F1 Fe1 N1 O3 (space group C2) | ML-r2SCAN | mh* (DOS) 19.7 m0
Ag1 As7 Rh2 Sr4 Zn6 (space group C222) | ML-r2SCAN | energy of cohesion 3.17 eV per atom
Pd2Si(10−11)–CoAl(110) interface | ML-r2SCAN+rVV10 (remark: this method failed a lab check) | wetting angle θ 85 degrees
Au2 Ir1 Sc3 (space group P4/mmm) | ML-r2SCAN | product of resistivity and electron mean free path along the least favourable axis 14.5 ×10⁻¹⁶ Ω m²
ordered Rb0.5Na1.5S (space group P-3m1) | ML-r2SCAN+rVV10 and r2SCAN | highest polar longitudinal optical phonon frequency 292 cm⁻¹
F10 K1 Y3 (space group Fm-3m) | ML-r2SCAN | ΣI_IR 4148 km/mol
Mg3 S4 (space group P-3m1), S vacancy (VS), growth conditions giving the lowest defect formation energy | ML-r2SCAN+rVV10 with HSE06 band edges (remark: further charges may be stable) | formation energy (charge +1, Fermi level at VBM) -0.06 eV
Ag3 Nb4 Ru1 (space group Pmmm) | ML-r2SCAN | unscreened free-carrier plasma energy ħω_p 5.01 eV
ordered Sr0.25Ca0.75O (space group P-4c2) | ML-HSE06 | predicted minimum vertical band gap in the presence of SOC 4.86 eV
Ru2 Sc1 Sn1 (space group Fm-3m) | ML-r2SCAN | universal anisotropic index 0.057
Ba1 Ca5 Te6 (space group P1) | ML-r2SCAN | average phonon frequency ⟨ω⟩ 113 cm⁻¹
Sb4S3Se3 (space group Cm) | ML-r2SCAN+rVV10 | C44 14.4 GPa
B5 Fe3 W4 Y10 (space group P-1) | ML-r2SCAN | figure of merit ρλ along the optimal transport axis 30.0 ×10⁻¹⁶ Ω m²
amorphous 81TeO2-19Y2O3 (mol%) | ML-r2SCAN+rVV10 (remark: a learned potential made the glass) | ⟨CN_cation⟩ 4.82
Cr3Pd12In (space group P4/mmm) | ML-r2SCAN | largest on-site spin moment (sphere-integrated) 3.42 μ_B
Se3 Zr2 (space group C2/m) | ML-r2SCAN | absorptive part of the interband relative permittivity at 0.75 eV 19.0